Machine-learning estimates, not calculations

Task: estimate the estimated HSE06 result for a substitutional tantalum impurity at the zinc site neighboring a substitutional lanthanum impurity at the gallium site in monoclinic IGZO in No. 10 (an ordered alloy).
Answer: binding energy of the complex (positive if bound) for neutral defects 0.19 eV

Q: What does ML-predicted HSE06 give for Al on Hf's site next to Se on O's site in HfZrO4 in Pc (an ordered alloy) (remark: shallow levels aren't counted)?
A: The transition level ε(+7/+5) measured from the VBM is 0.58 eV.

Q: What does ML-HSE06 give for a substitutional phosphorus impurity at the silicon site neighboring a substitutional aluminum impurity at the carbon site in 4H-silicon carbide?
A: The binding energy of the complex (positive if bound) for (Al$_{\mathrm{C}}$–P$_{\mathrm{Si}}$)$^{••}$ from Al$_{\mathrm{C}}^{•}$ + P$_{\mathrm{Si}}^{•}$ is 0.46 eV.

Task: estimate the surrogate HSE06 result for a substitutional calcium impurity at the indium site neighboring a substitutional silver impurity at the indium site in bixbyite indium oxide.
Answer: binding energy of the complex (positive if bound) for Fermi level at the host's own trapped hole's level 0.62 eV

Task: estimate the estimated HSE06 result for the iron interstitial neighboring the iron interstitial in diamond cubic silicon in No. 227 (remark: shallow levels aren't counted).
Answer: transition level ε(+1/0) measured from the VBM 0.73 eV

Task: estimate the ML-estimated HSE06 result for Ga on Ti's site next to interstitial H in tetragonal SrTiO3 in I4/mcm (remark: shallow levels aren't counted).
Answer: transition level ε(+1/0) measured down from the CBM 3.02 eV

Task: estimate the surrogate r2SCAN result for Ni migration by the interstitial mechanism in GaP in F-43m (zinc-blende, charge +1).
Answer: migration barrier 0.48 eV

Task: estimate the estimated HSE06 result for the iron interstitial neighboring a substitutional arsenic impurity at the nitrogen site in β-silicon nitride (remark: shallow levels aren't counted).
Answer: transition level ε(0/-2) measured down from the CBM 0.72 eV

Task: estimate the surrogate HSE06 result for a substitutional nitrogen impurity at the oxygen site neighboring a substitutional arsenic impurity at the lanthanum site in A-type lanthanum oxide.
Answer: binding energy of the complex (positive if bound) for Fermi level in the middle of the gap 1.27 eV

Q: What does ML-estimated HSE06 give for a magnesium antisite on the oxygen site neighboring a substitutional barium impurity at the magnesium site in cubic magnesium oxide in No. 225?
A: The binding energy of the complex (positive if bound) for (Ba$_{\mathrm{Mg}}$–Mg$_{\mathrm{O}}$)$^{••••}$ from Ba$_{\mathrm{Mg}}^{×}$ + Mg$_{\mathrm{O}}^{••••}$ is 1.44 eV.

Q: What does ML-HSE06 give for Cl on F's site next to Zr on Ca's site in CaF2 in Fm-3m (remark: shallow levels aren't counted)?
A: The transition level ε(+2/+1) measured from the VBM is 6.63 eV.

Q: What does ML-predicted HSE06 give for a missing oxygen atom neighboring a substitutional lithium impurity at the aluminum site in α-alumina in No. 167?
A: The binding energy of the complex (positive if bound) for neutral defects is 7.49 eV.